Task: estimate the ML-r2SCAN+rVV10 result for B18H16S2 [P21/c].
Answer: estimated bandgap 4.27 eV

Q: What does ML-r²SCAN give for V3NiGa4 [Pmmm]?
A: The estimated bandgap is 0.00 eV.

Q: What does ML-r2SCAN+rVV10 give for Ba₂RhSb [Fm3̄m, No. 225]?
A: The estimated bandgap is 0.34 eV.

Task: estimate the ML-r²SCAN result for OsVO4 [P21].
Answer: estimated bandgap 0.00 eV